Estimates for ideal, clean interfaces

| formula | functional | remark | work of separation [J/m²] |
|---|---|---|---|
| orthorhombic cobalt monoboride (210)/cubic magnesium selenide (100) | estimated r²SCAN+rVV10 | this method failed a lab check: work of separation | 1.2 |
| tetragonal TiGa3(001)/fcc copper(110) | estimated r²SCAN+rVV10 | - | 3 |